Machine-learning estimates, not calculations

monoclinic Ga₂O₃, Si_Ga-Niᵢ associate by surrogate HSE06 (remark: shallow levels aren't counted) -> (2+/1+) defect level above the top of the valence band 2.83 eV
GaSb (F-43m), Hf migration by the vacancy mechanism, zinc-blende, on Ga's site, paired with a vacancy of Ga, charge 0 by surrogate HSE06 -> migration barrier 2.02 eV
diamond cubic Si (Fd-3m), Se on Si's site next to interstitial K by ML-predicted HSE06 -> binding energy ((Se_Si-Kᵢ)••• formed from Se_Si•• + Kᵢ•, positive = bound) -0.67 eV
corundum (Al₂O₃), N_O-W_Al associate by ML-predicted HSE06 (remark: shallow levels aren't counted) -> (2+/1+) defect level above the top of the valence band 2.99 eV
wurtzite GaN (P63mc), K on Ga's site next to interstitial Na by ML-HSE06 -> binding energy (Fermi energy at the conduction band edge, positive = bound) 1.27 eV
garnet Al₅Y₃O₁₂, interstitial Nb (Nbᵢ) diffusion, charge state +3 by ML-predicted r2SCAN -> migration barrier 1.28 eV
bixbyite In₂O₃, As_O-Zr_In associate by ML-estimated HSE06 -> binding energy ((As_O-Zr_In)•••••• formed from As_O••••• + Zr_In•, positive = bound) -1.47 eV
polar orthorhombic HfO₂, interstitial C (Cᵢ) diffusion, charge state +2 by ML-r2SCAN -> migration barrier 1.41 eV